Machine-learning estimates, not calculations

We ran ML-r2SCAN+rVV10 on a film of ThRh3(100) on fcc cobalt(100) and found that its work of separation is 4.7 J m⁻².
We ran ML-r2SCAN+rVV10 on P4/mbm V3B2(201) on Pnma CaZrO3(001) (remark: this method failed a lab check: work of separation) and found that its work of separation is 2.62 J m⁻².
When a film of molybdenum diboride (10-14) on LaMg3(100) is calculated with ML-r2SCAN+rVV10, the work of separation is 2.55 J m⁻².
We ran ML-r2SCAN+rVV10 on a film of holmium monosulfide (100) on LuRh2(100) and found that its work of separation is 2.3 J m⁻².
When a film of MgAu(110) on Cr3C(010) is calculated with ML-r2SCAN+rVV10, the work of separation is 3.29 J m⁻².
We ran ML-r2SCAN+rVV10 on P-6m2 TaN(10-11) on Fd-3m LaMg2(111) and found that its work of separation is 2.67 J m⁻².
We ran ML-r2SCAN+rVV10 on P6422 TaSi2(10-10) on P3221 SiO2(01-11) (remark: this method failed a lab check: work of separation) and found that its work of separation is 2.33 J m⁻².
We ran ML-r2SCAN+rVV10 on a film of V2GaC(0001) on MgPd(110) and found that its work of separation is 3.56 J m⁻².
We ran ML-r2SCAN+rVV10 on a film of potassium bromide (100) on Ba2ZrS4(001) and found that its work of separation is 0.29 J m⁻².
We ran ML-r2SCAN+rVV10 on Pnma BaBr2(001) on R-3m TlBiS2(0001) and found that its work of separation is 0.28 J m⁻².
When a film of diyttrium carbide (0001) on silicon carbide (111)A [F-43m] is calculated with ML-r2SCAN+rVV10 (remark: this method failed a lab check: work of separation), the work of separation is 3.53 J m⁻².
When a film of AgMg(110) on γ-LiAlO2-type lithium aluminate (100) is calculated with ML-r2SCAN+rVV10 (remark: this method failed a lab check: a work of adhesion's change between two substrates), the work of separation is 0.47 J m⁻².
When a film of cobalt aluminide (110) on molybdenum diboride (10-11) is calculated with ML-r2SCAN+rVV10, the work of separation is 4.59 J m⁻².
We ran ML-r2SCAN+rVV10 on a film of TbHg(111) on rhenium(10-10) and found that its work of separation is 3.37 J m⁻².
When Pnma IrGe(101) on Cmcm TaB(010) is calculated with ML-r2SCAN+rVV10, the work of separation is 4.89 J m⁻².
When a film of titanium nitride (001) on fluorite-type barium fluoride (110) is calculated with ML-r2SCAN+rVV10 (remark: this method failed a lab check: a work of adhesion's change between two substrates), the work of separation is 0.58 J m⁻².